Estimates, from a fitted model

# ML-estimated C11 [GPa]; ML-estimated melting point [kelvin]
ordered Al0.8Ga0.2S (F-43m) | 102, 1300
KAlSO3 | 89, 1200
B5Si3 | 294, 1700
Ta0.9Zr0.1 | 249, 2900
CsZnF3 (cesium zinc trifluoride) | 81, 990
NbRhTi | 296, 1900
AgCl6Rb2Sb | 40.3, 700
CaIn3 | 66, 980